Estimates for ideal, clean interfaces

Compound; Method; Remark; Result
P6/mmm AlB2(10-11) on F-43m CuI(111)B; ML-estimated r2SCAN+rVV10; this method failed a lab check: work of separation; work per unit area to separate the interface into two free surfaces 0.48 J/m2
TmTl (100) [Pm-3m]/NdGa2 (0001) [P6/mmm]; ML-estimated r2SCAN+rVV10; -; work per unit area to separate the interface into two free surfaces 2.65 J/m2
ZrSi2 (001) [Cmcm]/RbTbS2 (10-14) [R-3m]; ML-estimated r2SCAN+rVV10; this method failed a lab check: work of separation; work per unit area to separate the interface into two free surfaces 0.75 J/m2
CuSe2 (101) [Pnnm]/PdS (101) [P4_2/m]; ML-estimated r2SCAN+rVV10; this method failed a lab check: work of separation; work per unit area to separate the interface into two free surfaces 0.75 J/m2
Fm-3m ErAs(100) on P-3m1 Ba3MgNb2O9(01-11); ML-estimated r2SCAN+rVV10; this method failed a lab check: work of separation; work per unit area to separate the interface into two free surfaces 1.79 J/m2
P63/mcm Ti5Si3(10-10) on Fd-3m Gd2Ti2O7(110); ML-estimated r2SCAN+rVV10; this method failed a lab check: work of separation; work per unit area to separate the interface into two free surfaces 2.33 J/m2
Hf5Al3N (0001) [P6_3/mcm]/MgAu (111) [Pm-3m]; ML-estimated r2SCAN+rVV10; -; work per unit area to separate the interface into two free surfaces 3.42 J/m2
B (10-11) [R-3m]/MgB4 (100) [Pnma]; ML-estimated r2SCAN+rVV10; -; work per unit area to separate the interface into two free surfaces 2.55 J/m2
P6/mmm VB2(10-11) on P63/mmc Ti3SiC2(0001); ML-estimated r2SCAN+rVV10; -; work per unit area to separate the interface into two free surfaces 4.72 J/m2
P4/mmm FePt(001) on P4/nmm HfSiS(001); ML-estimated r2SCAN+rVV10; -; work per unit area to separate the interface into two free surfaces 2.12 J/m2
Pt2Ge3 (100) [Pnma]/RuSb2 (110) [Pnnm]; ML-estimated r2SCAN+rVV10; this method failed a lab check: work of separation; work per unit area to separate the interface into two free surfaces 1.63 J/m2
Co (111) [Fm-3m]/Ti8C5 (01-12) [R-3m]; ML-estimated r2SCAN+rVV10; -; work per unit area to separate the interface into two free surfaces 3.78 J/m2
YCo5 (11-21) [P6/mmm]/HfIr3 (111) [Pm-3m]; ML-estimated r2SCAN+rVV10; -; work per unit area to separate the interface into two free surfaces 4.32 J/m2
Zr (0001)/NaCl (110); ML-estimated r2SCAN+rVV10; this method failed a lab check: a work of adhesion's change between two substrates; reversible work per unit area to separate the interface into two free surfaces 0.89 J/m2
TaMoN (001) [P4/nmm]/ThOTe (001) [P4/nmm]; ML-estimated r2SCAN+rVV10; this method failed a lab check: work of separation; work per unit area to separate the interface into two free surfaces 0.71 J/m2
Fm-3m Ni(111) on Pm-3m VTc(110); ML-estimated r2SCAN+rVV10; -; work per unit area to separate the interface into two free surfaces 5.36 J/m2
SrSn2As2 (0001) [R-3m]/Th (111) [Fm-3m]; ML-estimated r2SCAN+rVV10; -; work per unit area to separate the interface into two free surfaces 1.29 J/m2
Ta2B (101) [I4/mcm]/BP (100) [F-43m]; ML-estimated r2SCAN+rVV10; this method failed a lab check: work of separation; work per unit area to separate the interface into two free surfaces 4.62 J/m2
I4/mmm TiAl3(101) on P63/mmc Zr(10-11); ML-estimated r2SCAN+rVV10; -; work per unit area to separate the interface into two free surfaces 3.38 J/m2
VB (111) [Cmcm]/RbDyO2 (10-11) [R-3m]; ML-estimated r2SCAN+rVV10; this method failed a lab check: work of separation; work per unit area to separate the interface into two free surfaces 0.68 J/m2
RuAl (100) [Pm-3m]/CaSc2O4 (001) [Pnma]; ML-estimated r2SCAN+rVV10; this method failed a lab check: work of separation; work per unit area to separate the interface into two free surfaces 1.99 J/m2
Au (100) [Fm-3m]/SiTe2 (01-11) [P-3m1]; ML-estimated r2SCAN+rVV10; -; work per unit area to separate the interface into two free surfaces 1.22 J/m2
Nb2GaC (0001) [P6_3/mmc]/PdSb2 (100) [Pa-3]; ML-estimated r2SCAN+rVV10; -; work per unit area to separate the interface into two free surfaces 3.06 J/m2
InGaAs2 (100) [P-4m2] [zincblende (110)]/SrZrN2 (10-14) [R-3m]; ML-estimated r2SCAN+rVV10; -; work per unit area to separate the interface into two free surfaces 0.8 J/m2